Machine-learning estimates, not calculations

## Pm-3m YbIn(111) on F-43m YPtSb(110)
estimated r2SCAN+rVV10 results
remark: this method failed a lab check: work of separation
interface separation energy: 1.92 J m⁻²

## AcH2 (111)/Ru7B3 (0001)
estimated r2SCAN+rVV10 results
interface separation energy: 3.11 J m⁻²

## I4/mmm Pa(101) on I4/m CsAgO(101)
estimated r2SCAN+rVV10 results
remark: this method failed a lab check: work of separation
interface separation energy: 2.84 J m⁻²

## Al (001)/baddeleyite-structured ZrO2 (−111) interface
estimated r2SCAN+rVV10 results
remark: this method failed a lab check: a work of adhesion's change between two substrates
work of interfacial separation per unit area: 1.26 J m⁻²